Estimates from a network trained on simulations for materials that may not exist

## Al3Ca2Ir (P63/mmc, #194)
ML-DFT-r2SCAN results
modulus of rigidity: 58 GPa

## Gd2SiBr2 (P-3m1)
ML-DFT-r2SCAN results
modulus of rigidity: 13.0 GPa